Q: What does ML-DD-RSH-CAM give for a Te_As center in As2 Rh1 (space group P2_1/c) (remark: further charges may be stable)?
A: The (0/−) CTL above the VBM is 0.61 eV.

Q: What does ML-hybrid DFT (HSE06) give for a Vac_Cu center in B1 Cu2 In1 S4 (space group I-4) (remark: further charges may be stable)?
A: The (0/−) CTL above the VBM is 0.10 eV.

Q: What does ML-hybrid DFT (HSE06) give for Ni on Ga's site in GaAlP2 (space group I-42d) (remark: further charges may be stable)?
A: The (0/−) CTL above the VBM is 0.59 eV.

Task: estimate the ML-r2SCAN with HSE06 band edges result for a P_S center in B2 S4 Sr1 (space group P2_1/c) (remark: further charges may be stable).
Answer: (0/−) CTL above the VBM 1.39 eV

Q: What does ML-DD-RSH-CAM give for Ga on N's site in ScGa7N8 (space group Cm) (remark: further charges may be stable)?
A: The (0/−) CTL above the VBM is 3.02 eV.

Q: What does ML-DD-RSH-CAM give for Pt on Te's site in Rb2Te3 (space group Pnma) (remark: further charges may be stable)?
A: The (0/−) CTL above the VBM is 1.20 eV.

Q: What does ML-r2SCAN with HSE06 band edges give for a N_O center in Hf3 O12 Y4 (space group P-1) (remark: further charges may be stable)?
A: The (0/−) CTL above the VBM is 2.16 eV.

Q: What does ML-r2SCAN with HSE06 band edges give for a S_Sn center in ordered Ge0.5Sn0.5S2 (space group I-4) (remark: further charges may be stable)?
A: The (0/−) CTL above the VBM is 2.08 eV.

Q: What does ML-hybrid DFT (HSE06) give for a H_i center in CaFe2O4-type SrY2O4 (remark: further charges may be stable)?
A: The (0/−) CTL above the VBM is 3.88 eV.

Task: estimate the ML-r2SCAN with HSE06 band edges result for H vacancy in CaGaSnH (space group P3m1) (remark: further charges may be stable).
Answer: (0/−) CTL above the VBM 0.33 eV

Task: estimate the ML-r2SCAN+rVV10 with HSE06 band edges result for In on Al's site in Al2SbAs (space group I-42d) (remark: further charges may be stable).
Answer: (0/−) CTL above the VBM 2.02 eV

Task: estimate the ML-r2SCAN with HSE06 band edges result for a La_Nb center in Nb1 O32 V8 Y7 (space group I-4) (remark: further charges may be stable).
Answer: (0/−) CTL above the VBM 0.75 eV

Task: estimate the ML-r2SCAN+rVV10 with HSE06 band edges result for Rb vacancy in Rb2S2 (space group P-62m) (remark: further charges may be stable).
Answer: (0/−) CTL above the VBM 1.19 eV

Q: What does ML-DD-RSH-CAM give for an In_N center in C28H16Cu2FeN12 (space group P-1) (remark: further charges may be stable)?
A: The (0/−) CTL above the VBM is 2.74 eV.

Q: What does ML-hybrid DFT (HSE06) give for a N_Te center in Be1 Cu2 Ge1 Te4 (space group P3_121) (remark: further charges may be stable)?
A: The (0/−) CTL above the VBM is 0.02 eV.

Task: estimate the ML-r2SCAN with HSE06 band edges result for a H_i center in F8 K2 Pa1 Rb1 (space group I-4m2) (remark: further charges may be stable).
Answer: (0/−) CTL above the VBM 6.05 eV

Task: estimate the ML-r2SCAN with HSE06 band edges result for a W_Ta center in Bi4 O11 Ta2 (space group P-1) (remark: further charges may be stable).
Answer: (0/−) CTL above the VBM 3.38 eV

Task: estimate the ML-r2SCAN with HSE06 band edges result for an Al_Ge center in As1 Cd1 Ge1 P1 (space group Cc) (remark: further charges may be stable).
Answer: (0/−) CTL above the VBM 0.00 eV

Q: What does ML-DD-RSH-CAM give for Li on Be's site in Be2Ge2As3P (space group C2) (remark: further charges may be stable)?
A: The (0/−) CTL above the VBM is 0.01 eV.

Task: estimate the ML-r2SCAN with HSE06 band edges result for a Va_V center in O6 V2 Zn1 (space group C2/m) (remark: further charges may be stable).
Answer: (0/−) CTL above the VBM 1.69 eV

Task: estimate the ML-hybrid DFT (HSE06) result for an In_Cd center in Cd1 Cu2 Se2 Si1 Te2 (space group Fmm2) (remark: further charges may be stable).
Answer: (0/−) CTL above the VBM 1.09 eV

Q: What does ML-r2SCAN with HSE06 band edges give for a Vac_O center in Ca1 Ge1 O3 (space group R-3c) (remark: further charges may be stable)?
A: The (0/−) CTL above the VBM is 4.07 eV.

Task: estimate the ML-r2SCAN with HSE06 band edges result for a Mo_As center in As1 Au1 O4 (space group C2/c) (remark: further charges may be stable).
Answer: (0/−) CTL above the VBM 3.36 eV

Task: estimate the ML-r2SCAN with HSE06 band edges result for Ga on Cu's site in CuGaO2 (space group R-3m) (remark: further charges may be stable).
Answer: (0/−) CTL above the VBM 2.26 eV

Q: What does ML-hybrid DFT (HSE06) give for a Vac_H center in H1 In1 Sn1 Sr1 (space group P3m1) (remark: further charges may be stable)?
A: The (0/−) CTL above the VBM is 0.47 eV.

Q: What does ML-r2SCAN with HSE06 band edges give for an Al_Hf center in ordered Hf0.5Ti0.5O2 (space group P2/c) (remark: further charges may be stable)?
A: The (0/−) CTL above the VBM is 0.90 eV.

Task: estimate the ML-r2SCAN with HSE06 band edges result for N on Se's site in Cu2HgSiSe2S2 (space group Fmm2) (remark: further charges may be stable).
Answer: (0/−) CTL above the VBM 0.29 eV

Q: What does ML-r2SCAN with HSE06 band edges give for a N_O center in As2 O9 Se3 (space group P2_1/c) (remark: further charges may be stable)?
A: The (0/−) CTL above the VBM is 1.64 eV.

Q: What does ML-r2SCAN+rVV10 with HSE06 band edges give for a Vac_O center in Al7 Cl7 Ga2 O12 Sr2 (space group Pmmn) (remark: further charges may be stable)?
A: The (0/−) CTL above the VBM is 5.87 eV.

Q: What does ML-hybrid DFT (HSE06) give for a Vac_Se center in ordered BiSbTe0.5Se2.5 (space group P-1) (remark: further charges may be stable)?
A: The (0/−) CTL above the VBM is 0.85 eV.

Task: estimate the ML-r2SCAN with HSE06 band edges result for a F_Ca center in Ca6 Ga1 N5 (space group P6_3/mcm) (remark: further charges may be stable).
Answer: (0/−) CTL above the VBM 1.05 eV

Q: What does ML-r2SCAN with HSE06 band edges give for interstitial H in K3TcGe3N7 (space group P21/c) (remark: further charges may be stable)?
A: The (0/−) CTL above the VBM is 2.01 eV.